Mo₂IrB₂ in P31m, No. 157 by ML-r2SCAN → phonon-limited resistivity at 300 K 42 μΩ cm
Hf5Ge3N in P63/mcm by ML-r2SCAN → phonon-limited resistivity at 300 K 67 μΩ cm
HfZr5N6 in C2/m by ML-r2SCAN → phonon-limited resistivity at 300 K 17 μΩ cm
YNiAs in Pnma by ML-r2SCAN → phonon-limited resistivity at 300 K 65 μΩ cm
PdAsS in P2₁3, No. 198 by ML-r2SCAN → phonon-limited resistivity at 300 K 51 μΩ cm
Hf₅O₂F₅ in Pmma, No. 51 by ML-r2SCAN → phonon-limited resistivity at 300 K 69 μΩ cm
NbRh₃ in Pmma, No. 51 by ML-PBEsol+SOC → phonon-limited resistivity at 300 K 13 μΩ cm
MgAlSi in Pnma, No. 62 by ML-r2SCAN → phonon-limited resistivity at 300 K 13 μΩ cm
Ti₄Bi₃Te in Cmcm, No. 63 by ML-PBEsol+SOC → phonon-limited resistivity at 300 K 100 μΩ cm
Ni₂MnAl in I4/mmm, No. 139 by ML-PBEsol → phonon-limited resistivity at 300 K 6 μΩ cm
ScC in Immm, No. 71 by ML-r2SCAN → phonon-limited resistivity at 300 K 31 μΩ cm
LiPd₂Mo₂ in R-3m, No. 166 by ML-r2SCAN → phonon-limited resistivity at 300 K 20 μΩ cm
La₅Nb₄Ga₄Cu₂Pd in C2, No. 5 by ML-r2SCAN → phonon-limited resistivity at 300 K 194 μΩ cm
Ni₇Sb in Fm-3m, No. 225 by ML-PBEsol+SOC → phonon-limited resistivity at 300 K 21 μΩ cm
TiB₂ in P6/mmm, No. 191 by ML-r2SCAN → phonon-limited resistivity at 300 K 6 μΩ cm
CaHo₃Be₂B₁₂ in Ima2, No. 46 by ML-PBEsol → phonon-limited resistivity at 300 K 13 μΩ cm